Estimates from a network trained on simulations for known or invented materials

tetragonal Nb3In2 in P4/mbm, neutral niobium vacancy, Nb-rich / ML-DFT-r2SCAN / E_f: 2.0 eV
tetragonal Be2WO6 in P42/mnm, neutral oxygen vacancy, O-rich / ML-r2SCAN+U / E_f: 0.3 eV
rhombohedral SnRe6Cl12 in R-3, neutral chlorine vacancy, Cl-rich / ML-r2SCAN+rVV10 / E_f: 3.1 eV
monoclinic Sc11Y5O24 in C2, neutral scandium vacancy, Sc-rich / ML-DFT-r2SCAN / E_f: 13.6 eV
MgB11Ir12C6 in I-4m2, neutral Ir vacancy, Ir-rich / ML-DFT-r2SCAN / E_f: 1.8 eV
monoclinic GaAl2(PO4)3 in C2, neutral gallium vacancy, Ga-rich / ML-DFT-r2SCAN / E_f: 10.8 eV
monoclinic AlO(OH) in P21/m, neutral aluminum vacancy, Al-rich / ML-DFT-r2SCAN / E_f: 12.4 eV
rhombohedral Sr6BaPd17 in R3m, neutral palladium vacancy, Pd-rich / ML-DFT-r2SCAN / E_f: 0.4 eV